Surrogate-model predictions

Within estimated HSE06, Mg_Ga–Feᵢ in wurtzite gallium nitride (space group P6₃mc, #186) is found to have an association energy for (Mg_Ga–Feᵢ)•• formed from Mg_Ga′ + Feᵢ••• (energy released on pairing) of 2 eV.
Re_Hf–Zr_Hf in monoclinic hafnium oxide was studied in ML-predicted HSE06, where its association energy for (Re_Hf–Zr_Hf)′ formed from Re_Hf′ + Zr_Hf× (energy released on pairing) equals 0.03 eV.
Within surrogate HSE06, Mn_Ga–Naᵢ in beta-gallium oxide (space group C2/m, #12) is found to have an association energy for (Mn_Ga–Naᵢ)• formed from Mn_Ga× + Naᵢ• (energy released on pairing) of 0.12 eV.
C_Si–Hf_Si in 3C-silicon carbide was studied in ML-estimated HSE06, where its association energy for neutral pair from neutral constituents (energy released on pairing) equals 0.23 eV.